Estimates, from a fitted model

# ML-estimated average atomic volume [Å³]; ML-estimated formation enthalpy [eV/atom]; ML-estimated melting temperature [kelvin]
YPt6Si6 15.35, -0.78, 1700
CdH₈V₄Br₂O₂ 11.96, -0.77, 940
GeH7C2Br3N2 14.79, -0.39, 460
ZnYb₂Se₄ 25.8, -1.61, 1600
AgGaMo₂O₈ 14.00, -1.78, 1100
GaHC₃ClO₂ 14.09, -0.76, 620
SeCF₃ 16.36, -1.29, 250
W₃C₄N₆O₁₀ 14.92, -0.94, 700